Estimates, from a fitted model

Columns: ML-estimated bulk modulus [gigapascals]; ML-estimated atomic volume Ω [Å³ per atom]; ML-estimated nanoindentation hardness [HV]; ML-estimated melting point [K]; ML-estimated room-temperature thermal conductivity [W/m·K]
MnNO$_{2}$: 48.0, 12.28, 233, 850, 2.93
Fe$_{2}$PtF$_{10}$: 26.9, 12.88, 352, 750, 2.28
NH$_{4}$As$_{4}$O$_{6}$Cl: 25.0, 13.14, 166, 560, 1.42
SrAl$_{14}$Si$_{5}$Ge$_{12}$: 71, 20.6, 469, 920, 5.8
Fe0.1Re0.9: 364, 14.38, 873, 2800, 26.1
Sr$_{2}$Ca$_{2}$Mg$_{6}$Sn$_{5}$: 41.3, 27.9, 270, 1300, 2.03
Co$_{3}$Ta$_{2}$ZnO$_{9}$: 175, 10.86, 917, 1800, 2.49
La2N: 68, 24.4, 285, 1800, 11.2